A fitted model's guesses for known or invented materials

When Zr3SiO8 in P1 is calculated with ML-r²SCAN, the shear modulus G is 77 GPa.

We ran ML-r²SCAN on Y6Pd2Sn in Immm and found that its shear modulus G is 26.3 GPa.

When MgRh2 in I41/amd is calculated with ML-r²SCAN, the shear modulus G is 70 GPa.

When ScMo3Pd2W4 in P4/mmm is calculated with ML-r²SCAN, the shear modulus G is 97 GPa.

When MgCo4B4 in P-3m1 is calculated with ML-r²SCAN, the shear modulus G is 102 GPa.

We ran ML-r²SCAN on KBaB3O6 in C2/c and found that its shear modulus G is 16.8 GPa.

When RbSn2(PO4)3 in Pca21 is calculated with ML-r²SCAN, the shear modulus G is 50 GPa.

We ran ML-GGA-PBEsol on Ni5AlSe2 in I4/mmm and found that its shear modulus G is 37.0 GPa.

When Cu2MgGeSe4 in I-42m is calculated with ML-r²SCAN, the shear modulus G is 24.8 GPa.

We ran ML-r2SCAN+rVV10 on CdIn4Sb4Se in R3m and found that its shear modulus G is 20.8 GPa.

We ran ML-r²SCAN on NbAgP in Pnma and found that its shear modulus G is 53 GPa.

We ran ML-r²SCAN on Hf10Nb3Ge3As11 in Pnma and found that its shear modulus G is 78 GPa.